Predictions of a model fitted to DFT for known or invented materials (not calculations).

| crystal | space group | method | formation energy per atom [eV atom⁻¹] |
|---|---|---|---|
| C<sub>12</sub>H<sub>12</sub>BBrCdN<sub>8</sub> | P4/n, no. 85 | ML-r2SCAN+rVV10 | -0.10 |
| IrBiSe | Pca21 | ML-r²SCAN | -0.31 |
| TaWSnC | P63/mmc | ML-r²SCAN | -0.11 |
| Sr<sub>2</sub>TiZrAs<sub>4</sub> | P1, no. 1 | ML-r²SCAN | -1.20 |
| Ba<sub>2</sub>Mg<sub>8</sub>S<sub>5</sub>O<sub>5</sub> | R-3m, no. 166 | ML-r²SCAN | -2.33 |
| Cu<sub>2</sub>TiTa<sub>2</sub>S<sub>8</sub> | C2/c, no. 15 | ML-r2SCAN+U | -1.00 |
| RbWSbO<sub>6</sub> | Ima2, no. 46 | ML-r²SCAN | -2.08 |
| Sr5CaSn2O10 | R-3 | ML-r²SCAN | -2.72 |
| YInF<sub>6</sub> | Pmn2<sub>1</sub>, no. 31 | ML-r²SCAN | -3.59 |
| KPd<sub>4</sub>F<sub>12</sub> | Im-3, no. 204 | ML-r²SCAN | -1.67 |
| Tl<sub>2</sub>Ca<sub>3</sub>O<sub>6</sub> | Pbam, no. 55 | ML-r²SCAN | -2.11 |
| LuZr<sub>5</sub>Al<sub>3</sub>Pd<sub>4</sub>Cl | P-3m1, no. 164 | ML-r²SCAN | -0.82 |